Machine-learning estimates, not calculations

beta-Ga2O3 [C2/m], nearest-neighbor pair of a sodium atom at an interstitial site and nitrogen on the oxygen site / ML-HSE06 / pair binding energy at total charge +2: -0.25 eV
monoclinic HfO2, C_Hf substitution next to substitutional tungsten on the hafnium sublattice / ML-predicted HSE06 / pair binding energy at total charge +1: 0.74 eV
alpha-Al2O3, Br on O's site next to interstitial Co / surrogate HSE06 / complex binding energy, Br_O(+1) + Co_i(+3) → Br_O–Co_i(+4): -0.94 eV
SiC [F-43m], substitutional Ti on the C sublattice diffusing with a C vacancy with charge -1, 3C / surrogate r2SCAN / migration barrier: 5.16 eV
silicon, Na_i defect as a nearest neighbour of substitutional Zn on the Si site / ML-predicted HSE06 / binding energy evaluated at mid-gap: 1.07 eV
α-quartz SiO2, Re_Si-Zr_Si complex / estimated HSE06 / binding energy (positive if they attract) (between neutral defects): 0.36 eV
monoclinic ZrO2 [P21/c], Sc on Zr's site next to interstitial vanadium (V, which isn't a vacancy) / ML-predicted HSE06 (remark: shallow levels aren't counted) / transition level ε(+1/0) measured from the VBM: 3.46 eV
GaN [P63mc], strontium hopping via vacancies, wurtzite, on Ga's site, paired with a vacancy of Ga, charge -4 / ML-predicted r2SCAN / migration barrier: 2.58 eV